{"formula": "ScTeP", "sg": "#216", "case": "calculated at 300 K", "xc": "ML-r2SCAN meta-GGA", "percentage contribution of tunneling to thermal conductivity": 3.5}
{"formula": "K7RbSr16Cl8O48", "sg": "P-1", "xc": "ML-r2SCAN shifted to the HSE06 gap", "double refraction for 589 nm light": 0.0151}
{"formula": "Sr2Hf3O8", "sg": "#12", "xc": "ML-r2SCAN with spin–orbit coupling", "valence-band spin-splitting energy [meV]": 0.00}
{"formula": "BaMn3(V2O7)2", "sg": "#14", "xc": "ML-HSE06 hybrid DFT", "optical birefringence": 0.057}
{"formula": "LaNi2In5", "sg": "#71", "xc": "ML-r2SCAN meta-GGA", "cohesive energy (E_coh) [eV per atom]": 3.52}
{"formula": "Ag2Rh4Pd3Sb", "sg": "P4/mbm", "xc": "ML-r2SCAN meta-GGA", "550 nm reflectance [%]": 64.3}
{"formula": "InSiP", "sg": "R3m", "xc": "ML-r2SCAN meta-GGA", "maximum energy harvesting figure of merit [GPa]": 0.10}
{"formula": "Ni3AuSn", "sg": "#15", "xc": "ML-r2SCAN meta-GGA", "ρ_calc [g/cm³]": 12.0}